Approximate values from a learned model for possibly hypothetical materials

ML-r²SCAN gives VMo8 (space group I4/mmm) a real part ε1 of the complex permittivity for 633 nm light of -0.2.

ML-r²SCAN+rVV10 and r²SCAN predicts that Ag3TaTe4 (space group P-43m) has a largest longitudinal piezoelectric modulus d of 6.4 pC/N.

ML-r²SCAN predicts that SrRuSbO6 (space group P312) has a phonon free energy at 1000 K of -217 meV/atom.

ML-r²SCAN+rVV10 gives CuIrTe4 (space group P2/m) a reflection dip wavelength λ_dip of 521 nm.

ML-r²SCAN gives Au5Sc2Bi (space group Immm) a C_abs/V of a small sphere in water (700–1350 nm) of 4.40 μm²/μm³.

ML-r²SCAN+rVV10 predicts that BaCr2SnS5 (space group P2_1/c) has a cohesive energy of 4.40 eV per atom.

ML-r²SCAN+rVV10 predicts that Cs3K2AgSb2 (space group R-3m) has a cohesive energy of 2.20 eV per atom.

ML-r²SCAN+rVV10 gives ScAsSe4 (space group P-1) (absolute temperature 300 K) a constant-volume volumetric heat capacity ρc_v of 1.49 MJ/(m³ K).

ML-r²SCAN predicts that Ba2ZnO3 (space group Imm2) (absolute temperature 300 K) has a constant-volume volumetric heat capacity ρc_v of 2.03 MJ/(m³ K).

ML-r²SCAN gives Hf2TiNb9 (space group R-3m) an electrical resistivity times electron mean free path (ρ·λ) for transport along the best axis of 9.4 ×10⁻¹⁶ Ω m².

ML-r²SCAN predicts that Ca2NbIr4Sn3 (space group P-4m2) has a minimum reflectance of the dip of 44.7 %.

ML-r²SCAN predicts that YMg3Ti5Ga11Ir (space group P2/m) has a Drude plasma energy (maximum over directions) of 3.30 eV.

ML-r²SCAN+rVV10 predicts that CsAuPSeS2 (space group C2/m) has a rate of change of the band gap with pressure of -102 meV/GPa.

ML-r²SCAN gives a neutral tungsten vacancy defect in cubic WC (W-rich growth conditions) a net magnetic moment change Δμ of 0.01 μ_B.

ML-r²SCAN shifted to the HSE06 gap predicts that M-NdTaO4 has a threshold energy for direct absorption of 1 per micrometer of 6.00 eV.

ML-r²SCAN gives a neutral calcium vacancy defect in Na2CaMg2 (space group I4/mmm) (Ca-rich growth conditions) a formation energy of the unrelaxed defect of 1.52 eV.

ML-r²SCAN predicts that VGeSb (space group Fmmm) has a ratio of bulk modulus to shear modulus of 1.219.

ML-r²SCAN shifted to the HSE06 gap predicts that Ca2ZrWN4 (space group Pmn2_1) has a threshold energy for direct absorption of 10 per micrometer of 1.59 eV.

ML-r²SCAN gives Cu3Be2Ga (space group P-3m1) a cohesive energy of 3.75 eV per atom.

ML-r²SCAN+U predicts that SrCoSi2O6 (space group C2/c) has a largest gap in the vibrational density of states (VDOS) of 127 cm⁻¹.

ML-r²SCAN and r²SCAN+rVV10 gives Sr6SbP3 (space group P21/m) a phonon contribution to the static permittivity of 7.3.

ML-r²SCAN+rVV10 and r²SCAN predicts that SrLuAgS3 (space group P1) has an electron–LO-phonon coupling constant αe of 1.58.

ML-r²SCAN gives YNi2Zn (space group Pmma) a reflectivity for light of wavelength 633 nm of 61.0 %.

ML-r²SCAN gives Ni2AuAl2 (space group P4/mbm) a universal elastic anisotropy index of 0.40.